These calculated values have been blurred a little, so none is exact

monoclinic HfO2, C_O substitution paired with Sr on the Hf site by approximate HSE06 (remark: C_O–Sr_Hf(+4) may not be converged; the host may rearrange around C_O(+6); C_O(+6) may not be converged) => binding energy of the complex formed via C_O(+6) + Sr_Hf(-2) → C_O–Sr_Hf(+4) 3.4 eV